These calculated values have been blurred a little, so none is exact

formula & system & method & CBM-referenced depth of ε(+3/+2) [eV] \\
\hline
monoclinic HfO2 & C at a site normally held by O paired with a single Ta atom replacing Hf at nearest-neighbour distance & approximate HSE06 & 3.13 \\